None of the values below was calculated or measured; each is a machine-learned estimate of what the named method would yield. Some random noise has been added.

The relaxed work of separation (impurity left on the energetically preferred surface) for TiN(001) coated with Mg(0001), with 4.1e14 F atoms per square centimetre at the boundary (remark: this method has passed no lab check, and failed one on pairs that react), according to ML-r²SCAN+rVV10, is 0.9 J/m².
This section concerns W(110) on MgO(110) with Mg at a coverage of 0.86 ML where the two meet (remark: not checked against measurements), whose interfacial work of separation (both surfaces relaxed, impurity retained by the one that binds it more strongly) in ML-r2SCAN meta-GGA is 1.70 J/m².
Property: binding energy (positive means attraction) for neutral pair from neutral constituents; system: interstitial Au next to interstitial Ta in h-BN (P63/mmc); ML-HSE06 hybrid DFT value: 2.6 eV.
If ML-HSE06 hybrid DFT is used for the Ta_i defect held at a cluster of two N substituted next to a vacancy in diamond cubic elemental silicon, the resulting capture energy (drop in energy on adding one neutral interstitial to the neutral cluster) is 2.7 eV.
